Estimated by a model fitted to DFT

| Compound | Functional | Remark | Ideal work of separation [J/m2] |
|---|---|---|---|
| Ti-terminated tetragonal perovskite-type PbTiO₃ (100)–Re (0001) interface | ML-predicted r2SCAN+rVV10 | this method failed a lab check: a work of adhesion's change between two substrates | 2 |
| cubic Ir (100)/cubic Si (111) | ML-predicted r2SCAN+rVV10 | this method failed a lab check: work of separation | 4.6 |
| ζ-Fe2N-type V₂C (111)–K (110) interface | ML-predicted r2SCAN+rVV10 | this method has passed no lab check, and failed one on pairs that react | 1 |
| I4/mcm CoSn2(101) on I4/mcm Co2B(101) | ML-predicted r2SCAN+rVV10 | - | 2.9 |